Estimated by a model fitted to DFT

Pm-3m LaPd3(100) on P4mm BaTiO3(110) was studied in ML-predicted r²SCAN+rVV10 (remark: this method failed a lab check: work of separation), where its work per unit area to separate the interface into two free surfaces equals 1.3 J/m2.

Within ML-predicted r²SCAN+rVV10, P63/mmc PtSb(10-10) on an I-42d CuGaSe2(110) substrate (remark: this method failed a lab check: work of separation) is found to have a work per unit area to separate the interface into two free surfaces of 0.73 J/m2.

Pbcn V2C(111) on R-3m PdCoO2(0001) was studied in ML-predicted r²SCAN+rVV10, where its work per unit area to separate the interface into two free surfaces equals 5.11 J/m2.

Within ML-predicted r²SCAN+rVV10, R-3m SrCN2(11-20) on P63/mmc BN(0001) is found to have a work per unit area to separate the interface into two free surfaces of 0.37 J/m2.

Within ML-predicted r²SCAN+rVV10, Fddd SrN6(001) on P-3m1 ZrS2(0001) is found to have a work per unit area to separate the interface into two free surfaces of 0.16 J/m2.

Within ML-predicted r²SCAN+rVV10, Cmcm CaTi2O4(001) on a P4/mbm Ta3B2(110) substrate is found to have a work per unit area to separate the interface into two free surfaces of 2.61 J/m2.

Fm-3m La(111) on Fm-3m TiC(100) was studied in ML-predicted r²SCAN+rVV10, where its work per unit area to separate the interface into two free surfaces equals 2.51 J/m2.

Within ML-predicted r²SCAN+rVV10, Pm-3m ThTe(110) on a P-4m2 InGaSb2(100) [zincblende (110)] substrate (remark: this method failed a lab check: work of separation) is found to have a work per unit area to separate the interface into two free surfaces of 1.22 J/m2.

Within ML-predicted r²SCAN+rVV10, Pbam Ru5Si3(010) on Fddd InOF(100) (remark: this method failed a lab check: work of separation) is found to have a work per unit area to separate the interface into two free surfaces of 2.25 J/m2.

Within ML-predicted r²SCAN+rVV10, Pnma Pt2Ge3(201) on Ccce AuSn4(010) is found to have a work per unit area to separate the interface into two free surfaces of 1.33 J/m2.

P-6m2 WN(0001) on a P63/mmc NbSe2(0001) substrate was studied in ML-predicted r²SCAN+rVV10, where its work per unit area to separate the interface into two free surfaces equals 1.98 J/m2.

Within ML-predicted r²SCAN+rVV10, P6/mmm BaAg5(11-21) on Fd-3m ScNi2(111) is found to have a work per unit area to separate the interface into two free surfaces of 2.32 J/m2.

Fm-3m Pt(110) on a P-4m2 Si3Ge(112) [diamond structure (110)] substrate was studied in ML-predicted r²SCAN+rVV10 (remark: this method failed a lab check: work of separation), where its work per unit area to separate the interface into two free surfaces equals 4.84 J/m2.

Within ML-predicted r²SCAN+rVV10, P4/mmm CoPt(100) on Cmcm BaPd(111) is found to have a work per unit area to separate the interface into two free surfaces of 2.6 J/m2.

Within ML-predicted r²SCAN+rVV10, P63/mmc Zr2InN(0001) on a P-3m1 Pr2O3(0001) substrate (remark: this method failed a lab check: work of separation) is found to have a work per unit area to separate the interface into two free surfaces of 1.95 J/m2.

Within ML-predicted r²SCAN+rVV10, Ca(001) on top of KCl(001) (rock salt type) (remark: this method failed a lab check: a work of adhesion's change between two substrates) is found to have a reversible work per unit area to separate the interface into two free surfaces of 0.22 J/m2.

Fm-3m Na2S(110) on a Cmc21 Ag2GeS3(100) substrate was studied in ML-predicted r²SCAN+rVV10, where its work per unit area to separate the interface into two free surfaces equals 0.46 J/m2.

Within ML-predicted r²SCAN+rVV10, P-3m1 SnS2(0001) on a R-3m RbTbSe2(0001) substrate is found to have a work per unit area to separate the interface into two free surfaces of 0.34 J/m2.

Pm-3n W(111) on R-3m Cs2O(0001) was studied in ML-predicted r²SCAN+rVV10 (remark: this method failed a lab check: work of separation), where its work per unit area to separate the interface into two free surfaces equals 1.34 J/m2.

Pnma SrCaGe(001) on a Pnnm In4Se3(100) substrate was studied in ML-predicted r²SCAN+rVV10, where its work per unit area to separate the interface into two free surfaces equals 1.29 J/m2.

P63/mmc Dy(0001) on a P4/nmm TaMoN(001) substrate was studied in ML-predicted r²SCAN+rVV10, where its work per unit area to separate the interface into two free surfaces equals 2.63 J/m2.

Within ML-predicted r²SCAN+rVV10, Fd-3m ScNi2(110) on a Fm-3m Cs2PtCl6(100) substrate (remark: this method failed a lab check: work of separation) is found to have a work per unit area to separate the interface into two free surfaces of 0.58 J/m2.

Pa-3 CuS2(100) on a F-43m BN(100) substrate was studied in ML-predicted r²SCAN+rVV10 (remark: this method failed a lab check: work of separation), where its work per unit area to separate the interface into two free surfaces equals 1.32 J/m2.

Within ML-predicted r²SCAN+rVV10, Pnma NiSi(001) on a R3m InSe(0001) substrate (remark: this method failed a lab check: work of separation) is found to have a work per unit area to separate the interface into two free surfaces of 0.46 J/m2.